Machine-learning estimates, not calculations

crystal & method & remark & work of separation W$_{sep}$ [J m-2] \\
\hline
TlBr(110) [Pm$\bar{3}$m] with a ZrSi$_2$(010) [Cmcm] overlayer & estimated r2SCAN+rVV10 & this method failed a lab check: work of separation & 1.18 \\
TiAl(001) [P4/mmm] with an Ag(111) [Fm$\bar{3}$m] overlayer & estimated r2SCAN+rVV10 & - & 3.05 \\
CuInSe$_2$(101) [I$\bar{4}$2d] with a HfS$_3$(001) [P2$_1$/m] overlayer & estimated r2SCAN+rVV10 & - & 0.2 \\
Au(110) [Fm$\bar{3}$m] with a Ni$_2$Si(100) [Pnma] overlayer & estimated r2SCAN+rVV10 & - & 2.85 \\
RbLuS$_2$(10$\bar{1}$4) [R$\bar{3}$m] with a TaRu(101) [P4/mmm] overlayer & estimated r2SCAN+rVV10 & this method failed a lab check: work of separation & 1.43 \\
K$_2$PtS$_2$(011) [Immm] with a Pd$_4$Se(100) [P$\bar{4}$2$_1$c] overlayer & estimated r2SCAN+rVV10 & this method failed a lab check: work of separation & 1.18 \\
OsSi(100) [P2$_1$3] with a FePt(001) [P4/mmm] overlayer & estimated r2SCAN+rVV10 & this method failed a lab check: work of separation & 4.32 \\
Rh(111) on Al2O3(01−12) (corundum structure) & estimated r2SCAN+rVV10 & this method failed a lab check: a work of adhesion's change between two substrates & 1.58 \\
WB$_2$(0001) [P6$_3$/mmc] with a NbN(100) [Fm$\bar{3}$m] overlayer & estimated r2SCAN+rVV10 & - & 3.47 \\
LaSn$_3$(110) [Pm$\bar{3}$m] with a SrHg(110) [Pm$\bar{3}$m] overlayer & estimated r2SCAN+rVV10 & - & 1.39 \\
CaTi$_2$O$_4$(001) [Cmcm] with a NbAu$_2$(10$\bar{1}$1) [P6/mmm] overlayer & estimated r2SCAN+rVV10 & - & 2.38 \\
F-43m NbRuSb(110) on Fm-3m CsF(100) & estimated r2SCAN+rVV10 & - & 0.86 \\
I-43d Sc4C3(100) on P42/mmc PtS(101) & estimated r2SCAN+rVV10 & - & 2.75 \\
I41/amd HfSiO4(101) on P42/mnm MgH2(110) & estimated r2SCAN+rVV10 & - & 1.21 \\
BaAg$_5$(0001) [P6/mmm] with a Fe(110) [Im$\bar{3}$m] overlayer & estimated r2SCAN+rVV10 & - & 2.47 \\
Sr$_2$NBr(10$\bar{1}$1) [R$\bar{3}$m] with a Hf$_5$Te$_4$(110) [I4/m] overlayer & estimated r2SCAN+rVV10 & this method failed a lab check: work of separation & 0.61 \\
Pnnm FeP2(101) on Pm-3m SrTiO3(100) & estimated r2SCAN+rVV10 & - & 1.8 \\
SrNb$_4$O$_6$(001) [P4/mmm] with a Cr$_2$AlC(10$\bar{1}$0) [P6$_3$/mmc] overlayer & estimated r2SCAN+rVV10 & - & 1.07 \\
Al(111)–TiN(110) interface & estimated r2SCAN+rVV10 & this method has passed no lab check, and failed one on pairs that react & 2.82 \\
P42/mnm CoGa3(100) on F-43m ScPdSb(100) & estimated r2SCAN+rVV10 & this method failed a lab check: work of separation & 2.19 \\
Bi$_2$O$_2$Se(101) [I4/mmm] with a PtSi(101) [Pnma] overlayer & estimated r2SCAN+rVV10 & this method failed a lab check: work of separation & 0.93 \\
Rh$_2$P(100) [Fm$\bar{3}$m] with a CoGe$_2$(111) [Cmce] overlayer & estimated r2SCAN+rVV10 & - & 4.07 \\
Fm-3m PtIn2(110) on Pnma ZrGe(010) & estimated r2SCAN+rVV10 & - & 2.12 \\
LuS(100) [Fm$\bar{3}$m] with a MnAl(001) [P4/mmm] overlayer & estimated r2SCAN+rVV10 & - & 1.96 \\
CuAu(101)–W-terminated WC(0001) interface & estimated r2SCAN+rVV10 & this method has passed no lab check, and failed one on pairs that react & 3.92 \\
P213 CoSi(100) on P4/mmm Ba2Nb5O9(001) & estimated r2SCAN+rVV10 & - & 1.86 \\
Pm-3m CsCl(100) on I-43m Li3NbO4(100) & estimated r2SCAN+rVV10 & - & 0.32 \\
YB$_4$(110) [P4/mbm] with a Hf$_2$Ge(101) [I4/mcm] overlayer & estimated r2SCAN+rVV10 & - & 3.54 \\
AgYTe$_2$(101) [P$\bar{4}$2$_1$m] with a PtS(101) [P4$_2$/mmc] overlayer & estimated r2SCAN+rVV10 & - & 1.58 \\
R-3c Cr2O3(01-12) on F-43m CuI(110) & estimated r2SCAN+rVV10 & - & 0.45 \\
Mg(0001) [P6$_3$/mmc] with a LaCu$_2$(10$\bar{1}$1) [P6/mmm] overlayer & estimated r2SCAN+rVV10 & - & 1.69 \\
Dy$_2$O$_2$Te(101) [I4/mmm] with an YB$_2$(10$\bar{1}$0) [P6/mmm] overlayer & estimated r2SCAN+rVV10 & this method failed a lab check: work of separation & 2.3 \\